Estimates, from a fitted model

For each compound: ML-estimated elastic stiffness constant C11 [gigapascals]; ML-estimated linear thermal expansion coefficient [×10⁻⁶ K⁻¹]; ML-estimated Young's modulus [GPa]
FeVO2: 242, 11.4, 158
RbBaF3: 71, 22.9, 44.8
Zr0.3Hf0.7O0.94: 381, 7.5, 300
Fe0.931Mg0.019O: 237, 13.4, 137
Ta7Co6: 357, 8.4, 270
Lu0.85Ba0.15: 59, 11.8, 48.0
tellurium hexafluoride: 15.1, 31.5, 18.2
MoSn: 243, 9.2, 198